# Approximate values from a learned model for known or invented materials

1. hexagonal Ti$_{2}$InN (0001)/trigonal SiO$_{2}$ (01$\bar{1}$1) junction: ML-r2SCAN+rVV10 interface dipole -0.29 eV
2. hexagonal Na$_{3}$As (0001)/tetragonal Nd$_{2}$O$_{2}$Te (101) junction: ML-r2SCAN+rVV10 interface dipole 0.20 eV
3. cubic KHgF$_{3}$ (110)/cubic CdTe (110) junction, coincidence cell 2: ML-r2SCAN+rVV10 interface dipole 0.13 eV
4. cubic CdS (110)/orthorhombic Li$_{2}$PdO$_{2}$ (001) junction: ML-r2SCAN+rVV10 interface dipole 1.34 eV
5. orthorhombic LaAsTe (001)/orthorhombic K$_{2}$PtS$_{2}$ (001) junction: ML-r2SCAN+rVV10 interface dipole 2.50 eV
6. cubic KH (100)/rhombohedral RbDyO$_{2}$ (10$\bar{1}$4) junction: ML-r2SCAN+rVV10 interface dipole -0.26 eV
7. hexagonal BeO (10$\bar{1}$0)/cubic Na$_{2}$O (110) junction: ML-r2SCAN+rVV10 interface dipole 2.36 eV
8. hexagonal CdS (11$\bar{2}$0)/triclinic HfZrO$_{4}$ (001) [baddeleyite (001)] junction: ML-r2SCAN+rVV10 interface dipole -0.17 eV
9. cubic NdMg$_{2}$ (110)/cubic ZnS (110) junction: ML-r2SCAN+rVV10 interface dipole -1.17 eV
10. tetragonal AlInP$_{2}$ (001) [zincblende (100)]/tetragonal AlInAs$_{2}$ (100) [zincblende (110)] junction: ML-r2SCAN+rVV10 interface dipole -0.48 eV
11. tetragonal ZnAl$_{2}$Se$_{4}$ (001)/cubic InP (111)A junction, coincidence cell 2: ML-r2SCAN+rVV10 interface dipole 0.76 eV
12. cubic ZnS (110)/cubic SrO (100) junction: ML-r2SCAN+rVV10 interface dipole 2.15 eV
13. P6/mmm Li3N(10-10) on P63mc ZnO(0001)A: ML-r2SCAN+rVV10 interface dipole -1.64 eV
14. hexagonal La (0001)/orthorhombic BaZnOS (011) junction, coincidence cell 2: ML-r2SCAN+rVV10 interface dipole 1.09 eV
15. orthorhombic KAs (001)/monoclinic YTaO$_{4}$ (001) junction: ML-r2SCAN+rVV10 interface dipole -1.59 eV
16. rhombohedral CaSnO$_{3}$ (10$\bar{1}$4)/trigonal SrZn$_{2}$P$_{2}$ (10$\bar{1}$1) junction: ML-r2SCAN+rVV10 interface dipole 0.28 eV